Estimated by a model fitted to DFT

Within surrogate HSE06, the nearest-neighbour pair of C on the Ga sublattice and one F atom in place of a host P atom in zinc-blende GaP is found to have a binding energy (positive if they attract) (C_Ga(0) + F_P(0) → C_Ga–F_P(0)) of 1.97 eV.